Surrogate-model predictions

| formula | case | theory | remark | result |
|---|---|---|---|---|
| monoclinic HfO2 | nearest-neighbour pair of Hf on the O sublattice and Al substituting for Hf | ML-estimated HSE06 | shallow levels aren't counted | -2/-3 level relative to the VBM 5.57 eV |
| monoclinic ZrO2 | In substituting for Zr next to substitutional C on the O site | surrogate HSE06 | - | binding energy (positive if they attract) (between neutral defects) 3.12 eV |